crystal & space group & theory & estimated band gap with SOC [eV] \\
\hline
monoclinic LiGe$_{2}$As$_{3}$ & Cc & ML-GW (G0W0 from HSE06) & 1.0 \\
monoclinic Rb$_{2}$Cr$_{2}$HAsO$_{10}$ & C2/m & ML-HSE & 4.1 \\